## trigonal Co2RuMn2 (space group P-3m1)
ML-r2SCAN results
bulk modulus divided by modulus of rigidity: 1.82

## orthorhombic AlGaN2(010) [wurtzite (10-10)]/rhombohedral BaNiF6(10-10) heterointerface
ML-r2SCAN+rVV10 with HSE06 band edges results
conduction band discontinuity ΔEc (positive if higher in AlGaN2): 3.11 eV

## monoclinic H4Ga3Cr(VO4)4 (space group Pm)
ML-r2SCAN+U shifted to the HSE06 gap results
estimated absorption threshold measured from the band-gap energy: 0.114 eV

## Mg3C2 (space group P-3m1)
ML-r2SCAN results
ρ·λ: 19.0 ×10⁻¹⁶ Ω m²

## orthorhombic Ta9Al3B2C (space group Cmcm)
ML-r2SCAN results
stiffness coefficient c13: 138 GPa

## monoclinic Ba2TeSe5 (space group Cm)
ML-r2SCAN+rVV10 results
largest phonon band gap: 31 cm-1

## amorphous Mg69Bi23La8 oxide
ML-r2SCAN+rVV10 results
remark: a learned potential made the glass
average number of nearest neighbors per cation: 4.85

## cubic La6FeCo2 (space group Fm-3m)
ML-r2SCAN results
imaginary part of the interband dielectric function at 0.75 eV: 48.0